These calculated values have been blurred a little, so none is exact

monoclinic HfO2 (P21/c), complex of a Sc_Hf substitution and Y replacing a Hf atom by approximate HSE06 -> neutral-state association energy 1.09 eV
α-Al2O3 (R-3c), first-neighbour pair formed by C on the Al sublattice and Y on the Al sublattice by approximate HSE06 (remark: the host may rearrange around C_Al–Y_Al(+3)) -> binding energy (positive if they attract) (Fermi level at the valence band's top) 0.21 eV